formula	space group	theory	direct-transition absorption onset at α = 1 × 10⁴ cm⁻¹ [eV]
SnRuF6	R-3	ML-r2SCAN shifted to the HSE06 gap	2.30